Machine-learning estimates.

Sr₅PbO₆ in C2/m, monoclinic, at 300 K | ML-r2SCAN | isotopically pure lattice thermal conductivity 2.59 W/(m K)
Na₇P₂H in R3̄m, rhombohedral | ML-r2SCAN+rVV10 | bulk modulus 23.5 GPa